Approximate values from a learned model for possibly hypothetical materials (not calculations).

(011) orthorhombic CuBi$_6$Sn$_2$ surface (space group Amm2, No. 38) | ML-r2SCAN+rVV10 | specific surface energy: 0.47 J/m2
(001) monoclinic BiSb$_3$O$_6$ surface (space group P2$_1$, No. 4) | ML-r2SCAN+rVV10 | specific surface energy: 0.24 J/m2
(101) tetragonal ZnMgAuSiTe$_4$ surface (space group I$\bar{4}$, No. 82) | ML-r2SCAN+rVV10 | specific surface energy: 0.35 J/m2
YZrCu2 (space group P4/mmm), (001) surface | ML-DFT (r2SCAN) | specific surface energy: 1.47 J/m2
Bi4Ir6O19 (space group I23), (100) surface | ML-DFT (r2SCAN) | specific surface energy: 1.16 J/m2
(001) orthorhombic MnFe$_2$NiN surface (space group Pmm2, No. 25) | ML-DFT (r2SCAN) | specific surface energy: 1.65 J/m2
(11$\bar{2}$3) rhombohedral KMg$_4$As$_3$ surface (space group R$\bar{3}$m, No. 166) | ML-r2SCAN+rVV10 | specific surface energy: 0.59 J/m2
(111) monoclinic La$_6$SnSb$_5$ surface (space group C2/m, No. 12) | ML-r2SCAN+rVV10 | specific surface energy: 0.85 J/m2
(10$\bar{1}$0) hexagonal CaZnSn surface (space group P6$_3$mc, No. 186) | ML-DFT (r2SCAN) | specific surface energy: 1.04 J/m2
UAu2Ga2 (space group I4/mmm), (103) surface | ML-DFT (r2SCAN) | specific surface energy: 1.03 J/m2
Ag2HgSnTe4 (space group I-42m, No. 121), (110) facet | ML-r2SCAN+rVV10 | specific surface energy: 0.38 J/m2
(112) orthorhombic Ba$_5$Ru$_3$O$_{12}$ surface (space group Pnma, No. 62) | ML-DFT (r2SCAN) | specific surface energy: 0.84 J/m2